monoclinic Be₃Bi₃P₃S₅O₁₀ (space group P2₁/c); ML-r2SCAN; valence-band hole effective mass 2.05 mₑ